Machine-learning estimates, not calculations

Task: estimate the surrogate r2SCAN+rVV10 result for I4/mcm TiSb2(101) on Cmc21 Gd3GaO6(110) (remark: this method failed a lab check: work of separation).
Answer: work of separation 0.79 J m⁻²

Q: What does surrogate r2SCAN+rVV10 give for Ti2InN(0001)/BaO2(001) (remark: this method failed a lab check: work of separation)?
A: The work of separation is 6.57 J m⁻².

Q: What does surrogate r2SCAN+rVV10 give for Fm-3m K2O(110) on Fm-3m Mg2Si(110)?
A: The work of separation is 1.45 J m⁻².

Task: estimate the surrogate r2SCAN+rVV10 result for β-W(110)/SiTe2(10-10).
Answer: work of separation 3.24 J m⁻²

Task: estimate the surrogate r2SCAN+rVV10 result for CuAu3(100)/Ba5Sb4(100) (remark: this method failed a lab check: work of separation).
Answer: work of separation 1.96 J m⁻²

Q: What does surrogate r2SCAN+rVV10 give for I4/mcm TlInSe2(110) on Fm-3m HgF2(110)?
A: The work of separation is 1.38 J m⁻².

Task: estimate the surrogate r2SCAN+rVV10 result for ErSb(100)/NbP(001).
Answer: work of separation 2.55 J m⁻²

Task: estimate the surrogate r2SCAN+rVV10 result for AlPO4(0001)/AlF3(10-11).
Answer: work of separation 1.88 J m⁻²